About these data: all values are estimated by a machine-learned model of the named method and are neither calculated nor measured. Some random noise has been added.

The ML-estimated r2SCAN prediction for the interface segregation energy (lowest-energy interface site minus semiconductor bulk site) of Te occupying one Si site in the interfacial region of Y3Si5/SiGe(110) (remark: an idealized interface) is -3.9 eV.
At the ML-estimated r2SCAN level, the solute segregation energy (energy with the dopant at its preferred interface site less that with it in the semiconductor) for the Sn-on-Ge substitution at the junction of Bi and Ge(111) (remark: an idealized interface) is -0.4 eV.
Method: ML-estimated HSE06; property: defect-pair binding energy (all species neutral, positive for attraction); structure: the nearest-neighbour pair of P on the O sublattice and an extra Fe atom between lattice sites in bixbyite Sc2O3; value: 3.5 eV.
Going by ML-estimated HSE06, the defect binding energy (pair and separate parts all uncharged, positive means bound) for the centre in BeO resulting from the capture of Pd at an interstitial site by an empty O lattice site should be about 6.4 eV.
In this work, the relaxed separation work (lower of the values for leaving the impurity on the film or on the substrate) for the Mg(0001)/LiF(110) (rock salt structure) interface with B at 0.67 monolayer coverage (remark: not checked against measurements) at the ML-estimated r2SCAN level is 0.6 J/m².
With the ML-estimated HSE06 functional, the neutral-pair binding energy for the nearest-neighbour pair of Be at a site normally held by Ge and a single Mn atom replacing Ge in quartz-type GeO2 works out to 2.92 eV.
Going by ML-estimated HSE06, the neutral-interstitial binding energy for the Zr interstitial held at the vacancy-centred Al4V cluster in silicon should be 1.66 eV.
Property: best-site segregation energy; system: Bi on a host lattice site at the boundary between Si(111) and a film of Ti3Pt5 (relaxed from COD 1522192) (remark: an idealized interface); ML-estimated r2SCAN value: about -1.2 eV.
The ML-estimated r2SCAN result for the segregation energy (final minus initial energy as the dopant leaves the semiconductor interior for the best interface site) of Mo at an interstitial site at the YSn3 (relaxed from COD 4343790)/SiGe(001) interface (remark: an idealized interface) is about -1.6 eV.
With exchange and correlation described by ML-estimated HSE06, the complex binding energy (sum of the two neutral formation energies minus that of the neutral pair) for one Co atom in an interstitial position in the first coordination shell of substitutional Co on the Ge site in SiGe, ordered as zinc blende (the real alloy is random) is 2.05 eV.
ML-estimated HSE06 | a vacancy left by a missing Ca atom and the Ru_Ca substitutional defect on neighbouring sites in CaF2 (remark: all defects neutral) | pairwise binding energy | 7.2 eV
Note on the Cl_C substitutional defect adjacent to Cl substituting for C in 3C-SiC: pair binding energy (energy of the isolated neutral defects minus that of the neutral pair) with ML-estimated HSE06 is -0.1 eV.
